Estimates, from a fitted model

# ML-estimated volume per atom [Å³ per atom]; ML-estimated thermal conductivity [W/(cm K)]; ML-estimated Debye characteristic temperature [K]; ML-estimated modulus of compression [GPa]
Ce0.98Y0.02Si2Rh3, 16.07, 0.118, 400, 170
NiZnSbF, 15.45, 0.225, 248, 80
BaRh5, 17.87, 0.194, 288, 140
Yb2CuGe6, 19.36, 0.141, 280, 77
Ni4Ta5P4, 13.27, 0.087, 398, 230
Li7H3AsIn2O, 12.73, 0.0181, 390, 37
Hg2C14Se2H8O, 13.02, 0.0210, 187, 12
N2H10HgO6S4Br2, 12.92, 0.0078, 211, 18
KCa9NiP7O28 (space group R3c), 12.71, 0.0242, 544, 90
CaVOF4 (space group Fdd2), 13.39, 0.0174, 420, 63
LiZn(SO4)N, 12.18, 0.0169, 398, 46
Na2CaCuP2O8, 12.11, 0.0258, 467, 69
CuSc2O4 (space group I4/mmm, #139), 11.02, 0.074, 506, 160
SrC2Se2O6F6, 14.78, 0.0096, 218, 17
PrRh2O4F, 12.34, 0.0363, 377, 150
NiORb2Se5, 27.8, 0.0084, 149, 17